Estimates, from a fitted model

In DyFe4Ge0.3Si1.7, ML-estimated Poisson's ratio is 0.31.